{"formula": "rhombohedral Cu3FeIr4O9", "sg": "R3m, no. 160", "xc": "ML-r²SCAN+U", "ΔEf [eV per atom]": -0.82}